At the ML-r²SCAN+rVV10 with HSE06 band edges level, the NaCl(100) [Fm-3m]/Ba3In2O6(001) [I4/mmm] heterointerface shows an Ev(film) - Ev(substrate) of -1.43 eV.
According to ML-r²SCAN+rVV10 with HSE06 band edges, P63/mmc MoS2(0001) on Fm-3m LiBr(110) has an Ev(film) - Ev(substrate) of 1.46 eV.